Estimates from a network trained on simulations (not simulated directly):

## Ca$_{2}$NBr (0001) (P6$_{3}$/mmc)
ML-r²SCAN results
ionization energy: 5.5 eV

## Na$_{2}$BaBr$_{4}$ (121) (Pnma)
ML-r2SCAN+rVV10 results
ionization energy: 6.6 eV

## TiGe$_{2}$N$_{4}$ (20-1) (P2$_{1}$/m)
ML-r²SCAN results
ionization energy: 5.9 eV

## KHTe (102) (Pbca)
ML-r2SCAN+rVV10 results
ionization energy: 4.5 eV

## MgZnSO (11-20) (P3m1)
ML-r²SCAN results
ionization energy: 6.0 eV

## Ga2Hf2O7 (P-1), (010) surface
ML-r2SCAN+rVV10 results
ionization energy: 7.4 eV

## Mg2Ge3O8 (C2/m), (201) surface
ML-r2SCAN+D4 results
ionization energy: 7.4 eV

## BaSrInNbO$_{6}$ (110) (F-43m)
ML-r2SCAN+rVV10 results
ionization energy: 6.0 eV

## WMo$_{2}$O$_{6}$ (110) (P4$_{2}$/mnm)
ML-r²SCAN results
ionization energy: 5.1 eV

## rubidium lithium niobium oxide (RbLi6NbO6) (R-3m), (10-14) surface plane
ML-r²SCAN results
ionization energy: 4.1 eV

## CoFe$_{2}$SSe$_{2}$ (001) (Pmmn)
ML-r²SCAN results
ionization energy: 5.2 eV

## SiAg$_{4}$Hg$_{2}$GeSe$_{8}$ (131) (C2/m)
ML-r²SCAN results
ionization energy: 5.5 eV